Learned estimates of DFT results for materials that may not exist

crystalline ScWN₂ gate electrode on a-HfSiO₄, with 7 O/nm² at the interface
functional: ML-DFT (r2SCAN)
remark: a learned potential made the glass
unrelaxed work of separation: 3.0 J/m²

O₅TiTlV in Pnma
functional: ML-DFT (r2SCAN)
remark: without LO-TO splitting
top optical phonon: 1011 cm-1

MgTe₂Zn in P3m1, (0001) face
functional: ML-r2SCAN+rVV10
ionization energy: 5.7 eV

TlSnF5 in Pnma
functional: ML-r2SCAN+rVV10
estimated band gap: 4.1 eV

bilayer GaSiSe₃
functional: ML-r2SCAN+rVV10
remark: this method failed a lab check
work of separation: 0.26 J/m²

rhombohedral Al₂O₃(0001) on top of RbSmSe₂(0001)
functional: ML-r2SCAN+rVV10
remark: this method failed a lab check
work of separation: 0.6 J/m²

CeTe₄Y₄ in I4/m
functional: ML-DFT (r2SCAN)
estimated band gap: 0.0 eV

GeSiS3 in P21, (10-1) surface
functional: ML-r2SCAN+rVV10
ionization energy: 5.9 eV

Au₆Sc₅Ti in Immm
functional: ML-hybrid DFT (HSE06)
estimated band gap: 0.0 eV

Ca₄O₁₃Y₆ in Iba2
functional: ML-hybrid DFT (HSE06)
electronic permittivity: 3.4

Al₉CaIn₂ in P4/mbm
functional: ML-DFT (r2SCAN)
energy of formation: 0.0 eV/atom

Mg-terminated KMgF₃(001) (cubic perovskite type)–Cd(0001) interface
functional: ML-r2SCAN+rVV10 with HSE06 band edges
electron barrier: 4.3 eV

Si₃Ge(110) [diamond structure (100)]/cubic BN(110)
functional: ML-r2SCAN+rVV10 with HSE06 band edges
valence offset (film less substrate): 2.6 eV

amorphous silicon zinc oxynitride (Si₀.₆₉Zn₀.₃₁O₀.₅₈₁N₀.₇₃₉)
functional: ML-r2SCAN+rVV10
remark: a learned potential made the glass
density: 3.4 g/cm³

HfOs/O-terminated diamond(110) interface
functional: ML-DFT (r2SCAN)
interface energy: -2.7 J/m²

a-Sb₀.₃₇Si₀.₂₄Se₀.₂₂Ge₀.₁₇
functional: ML-r2SCAN+rVV10
remark: a learned potential made the glass
Young's modulus: 41 GPa